According to ML-DFT (r2SCAN), melt-quenched amorphous SiTaYON (21.7 at.% Si, 9.9 at.% Ta, 5.1 at.% Y, 37.9 at.% O and 25.3 at.% N) (remark: a learned potential made the glass) has an estimated Eg including tail states of 2.63 eV.
According to ML-r2SCAN+rVV10, Y6Se3S3N2 in R3m, rhombohedral has a mh* of 1.04 m₀.
According to ML-DFT (r2SCAN), a (210)-oriented surface of VCo in Pm-3m, cubic has a vacuum work function of 4.13 eV.
According to ML-DFT (r2SCAN), HoCu4Al8 in I4/mmm, tetragonal (remark: 4f levels left out) has an estimated energy band gap of 0.00 eV.
At the ML-HSE06 + spin-orbit coupling level, In0.6875Al0.3125As0.9375Sb0.0625/Cd0.625Mg0.375Se on Hg0.6875Zn0.3125Se(001) (remark: this method failed a lab check) shows a conduction band discontinuity ΔEc (positive if higher in Cd0.625Mg0.375Se) of 0.14 eV.
At the ML-r2SCAN with HSE06's shift level, melt-quenched amorphous Te-Se-Si (15 at.% Se and 14 at.% Si, balance Te) (remark: a learned potential made the glass; this method failed a lab check) shows an estimated E_Tauc of 0.73 eV.
At the ML-DFT (r2SCAN) level, the Li–Sb antisite pair in Cs2Li4SbAs in Pmm2, orthorhombic (charge: 0) shows an energy cost of swapping two nearby atoms of 2.26 eV.
According to ML-DFT-PBEsol, Hf2NiP in P21/m has a shear modulus of 101 GPa.